# Approximate values from a learned model for real and hypothetical materials

SrMn2Si2O7 in C2/c, No. 15 was studied in ML-r2SCAN+U, where its hole mass equals 12.7 m_e.